# A fitted model's guesses (not calculations)

## Hf3Tl–a-Al2O3 interface, with 4.5 interfacial O atoms per nm²
ML-DFT-r2SCAN results
remark: a learned potential made the glass
work per unit area to separate the interface without relaxation: 2.70 J/m^2